Surrogate-model predictions

compound & system & method & pair binding energy (neutral defects, energy released on pairing) [eV] \\
\hline
monoclinic HfO$_2$ & $\mathrm{Lu_{Hf}}$–$\mathrm{N_{O}}$ & estimated hybrid DFT (HSE06) & 1.63 \\